Surrogate-model predictions

wurtzite ZnO [P63mc], I in place of one O atom beside substitutional Cl on the O sublattice / ML-predicted HSE06 / energy lowering upon pairing, Cl_O(+1) + I_O(+1) → Cl_O–I_O(+2) -0.39 eV